A fitted model's guesses for real and hypothetical materials.

When the interface of SrTiO3 with SrTi0.5Zr0.5O3 (substrate: SrHfO3(001)) is calculated with an ML model of a dielectric-dependent hybrid + spin-orbit coupling (remark: this method failed a lab check), the conduction-band offset (SrZr0.5Ti0.5O3 minus SrTiO3) is 0.72 eV.
When Sr0.5Ca0.5SnO3/Y0.5Bi0.5ScO3 on PbSnO3(001) is calculated with an ML model of a dielectric-dependent hybrid + spin-orbit coupling (remark: this method failed a lab check), the conduction-band offset (Y0.5Bi0.5ScO3 minus Sr0.5Ca0.5SnO3) is 1.27 eV.
When the interface of PbTiO3 with LaSc0.75Ga0.25O3 (substrate: LaYO3(001)) is calculated with an ML model of a dielectric-dependent hybrid + spin-orbit coupling (remark: this method failed a lab check), the conduction-band offset (LaGa0.25Sc0.75O3 minus PbTiO3) is 2.92 eV.
We ran an ML model of a dielectric-dependent hybrid + spin-orbit coupling on the interface of PbSn0.75Zr0.25O3 with CaSnO3 (substrate: YInO3(001)) (remark: this method failed a lab check) and found that its conduction-band offset (CaSnO3 minus PbZr0.25Sn0.75O3) is 0.04 eV.
When the interface of AgNb0.75Ta0.25O3 with Ba0.5Ca0.5Sn0.25Ge0.75O3 (substrate: PrScO3(001)) is calculated with an ML model of a dielectric-dependent hybrid + spin-orbit coupling (remark: this method failed a lab check), the conduction-band offset (Ba0.5Ca0.5Sn0.25Ge0.75O3 minus AgTa0.25Nb0.75O3) is -0.64 eV.
We ran an ML model of a dielectric-dependent hybrid + spin-orbit coupling on the interface of CaSnO3 with Bi0.5Y0.5ScO3 (substrate: KNb0.5Sb0.5O3(001)) (remark: this method failed a lab check) and found that its conduction-band offset (Y0.5Bi0.5ScO3 minus CaSnO3) is 1.04 eV.
When the interface of LaGaO3 with CaSnO3 (substrate: SrTiO3(001)) is calculated with an ML model of a dielectric-dependent hybrid + spin-orbit coupling (remark: this method failed a lab check), the conduction-band offset (CaSnO3 minus LaGaO3) is -1.30 eV.
We ran an ML model of a dielectric-dependent hybrid + spin-orbit coupling on the interface of SrSn0.75Zr0.25O3 with Ba0.5Ca0.5Hf0.75Ge0.25O3 (substrate: Ba0.5Pb0.5Hf0.25Sn0.75O3(001)) (remark: this method failed a lab check) and found that its conduction-band offset (Ba0.5Ca0.5Hf0.75Ge0.25O3 minus SrZr0.25Sn0.75O3) is 1.02 eV.
We ran an ML model of a dielectric-dependent hybrid + spin-orbit coupling on the interface of SrSnO3 with Ba0.5Pb0.5Zr0.5Ge0.5O3 (substrate: GdScO3(001)) (remark: this method failed a lab check) and found that its conduction-band offset (Ba0.5Pb0.5Zr0.5Ge0.5O3 minus SrSnO3) is 0.99 eV.
When the interface of β-Ga0.75Al1.25O3 with β-Ga0.5Al1.5O3 (substrate: β-Al0.25In0.25Ga1.5O3(010)) is calculated with an ML model of a dielectric-dependent hybrid + spin-orbit coupling (remark: this method failed a lab check), the conduction-band offset (β-Al1.5Ga0.5O3 minus β-Al1.25Ga0.75O3) is 0.17 eV.
We ran an ML model of a dielectric-dependent hybrid + spin-orbit coupling on BiScO3/PbTi0.5Ge0.5O3 on SrTiO3(001) (remark: this method failed a lab check) and found that its conduction-band offset (PbTi0.5Ge0.5O3 minus BiScO3) is -0.33 eV.
When the interface of KTaO3 with Sr0.5Ba0.5ZrO3 (substrate: PbSnO3(001)) is calculated with an ML model of a dielectric-dependent hybrid + spin-orbit coupling (remark: this method failed a lab check), the conduction-band offset (Ba0.5Sr0.5ZrO3 minus KTaO3) is 1.54 eV.
When the interface of NaNbO3 with SrZrO3 (substrate: SrTiO3(001)) is calculated with an ML model of a dielectric-dependent hybrid + spin-orbit coupling (remark: this method failed a lab check), the conduction-band offset (SrZrO3 minus NaNbO3) is 2.16 eV.
When the interface of AgNb0.25Ta0.75O3 with Ba0.5Ca0.5Sn0.25Ge0.75O3 (substrate: Ba0.5Sr0.5TiO3(001)) is calculated with an ML model of a dielectric-dependent hybrid + spin-orbit coupling (remark: this method failed a lab check), the conduction-band offset (Ba0.5Ca0.5Sn0.25Ge0.75O3 minus AgTa0.75Nb0.25O3) is -0.99 eV.
We ran an ML model of a dielectric-dependent hybrid + spin-orbit coupling on the interface of NaSbO3 with Sr0.5Pb0.5Zr0.25Sn0.75O3 (substrate: Ba0.5Pb0.5SnO3(001)) (remark: this method failed a lab check) and found that its conduction-band offset (Sr0.5Pb0.5Zr0.25Sn0.75O3 minus NaSbO3) is 2.67 eV.
When the interface of β-In0.25Al0.75GaO3 with β-Al0.5In0.25Ga1.25O3 (substrate: β-Sc2O3(001)) is calculated with an ML model of a dielectric-dependent hybrid + spin-orbit coupling (remark: this method failed a lab check), the conduction-band offset (β-Al0.5In0.25Ga1.25O3 minus β-Al0.75In0.25GaO3) is -0.23 eV.
We ran an ML model of a dielectric-dependent hybrid + spin-orbit coupling on the interface of β-Ga1.5Al0.5O3 with β-In0.25Al0.75GaO3 (substrate: β-Al0.5In0.25Ga1.25O3(−201)) (remark: this method failed a lab check) and found that its conduction-band offset (β-Al0.75In0.25GaO3 minus β-Al0.5Ga1.5O3) is 0.22 eV.
When the interface of β-Al1.5In0.25Ga0.25O3 with β-Ga0.75Al1.25O3 (substrate: β-Al0.25Ga1.75O3(010)) is calculated with an ML model of a dielectric-dependent hybrid + spin-orbit coupling (remark: this method failed a lab check), the conduction-band offset (β-Al1.25Ga0.75O3 minus β-Al1.5In0.25Ga0.25O3) is 0.35 eV.
We ran an ML model of a dielectric-dependent hybrid + spin-orbit coupling on LuScO3/BaTi0.75Ge0.25O3 on LaLuO3(001) (remark: this method failed a lab check) and found that its conduction-band offset (BaTi0.75Ge0.25O3 minus LuScO3) is -2.89 eV.
When the interface of Sr0.5Ba0.5TiO3 with K0.5Ag0.5Ta0.75Nb0.25O3 (substrate: SrTiO3(001)) is calculated with an ML model of a dielectric-dependent hybrid + spin-orbit coupling (remark: this method failed a lab check), the conduction-band offset (K0.5Ag0.5Ta0.75Nb0.25O3 minus Ba0.5Sr0.5TiO3) is -0.11 eV.
When KNbO3/Ba0.5Pb0.5HfO3 on LaScO3(001) is calculated with an ML model of a dielectric-dependent hybrid + spin-orbit coupling (remark: this method failed a lab check), the conduction-band offset (Ba0.5Pb0.5HfO3 minus KNbO3) is 1.68 eV.
When the interface of SrSnO3 with Ca0.5Sr0.5ZrO3 (substrate: PbSnO3(001)) is calculated with an ML model of a dielectric-dependent hybrid + spin-orbit coupling (remark: this method failed a lab check), the conduction-band offset (Sr0.5Ca0.5ZrO3 minus SrSnO3) is 1.90 eV.
When the interface of β-Ga1.25Al0.75O3 with β-Ga0.5Al1.5O3 (substrate: β-Ga2O3(010)) is calculated with an ML model of a dielectric-dependent hybrid + spin-orbit coupling (remark: this method failed a lab check), the conduction-band offset (β-Al1.5Ga0.5O3 minus β-Al0.75Ga1.25O3) is 0.69 eV.
We ran an ML model of a dielectric-dependent hybrid + spin-orbit coupling on β-Al0.75Ga1.25O3/β-Al0.25In0.25Ga1.5O3 on β-Al1.5In0.25Ga0.25O3(001) (remark: this method failed a lab check) and found that its conduction-band offset (β-Al0.25In0.25Ga1.5O3 minus β-Al0.75Ga1.25O3) is -0.70 eV.